ML-DFT-HSE06 predicts that orthorhombic PdCuLiO₄ (001) [Imma, #74] (from the bulk band edges) has an ionization energy of 7.39 eV.

ML-DFT-HSE06 gives the (112) surface of CdMnS2 [P-4m2] (from the bulk band edges) an ionization energy of 6.70 eV.

ML-DFT-HSE06 gives monoclinic ZrSe₃ (100) [P2₁/m, #11] (from the bulk band edges) an ionization energy of 5.41 eV.

ML-DFT-HSE06 predicts that tetragonal Tl₆SBr₄ (101) [P4/mnc, #128] (from the bulk band edges) has an ionization energy of 5.13 eV.